Properties predicted by machine learning.

## Ag₂CaGa₂ (P4/nmm)
ML-r²SCAN results
ε″ (interband, 0.5 eV): 76

## GaIn₂Ti₉ (P4/mmm)
ML-r²SCAN results
ρ0 × λ: 19.6 ×10⁻¹⁶ Ω m²